| Crystal | Symmetry | Functional | Strongest infrared line [cm-1] |
|---|---|---|---|
| NaLiZn2C2H10 | P-1 | ML-DFT (r2SCAN) | 1099 |
| RbLuO2 | R-3m | ML-DFT (r2SCAN) | 240 |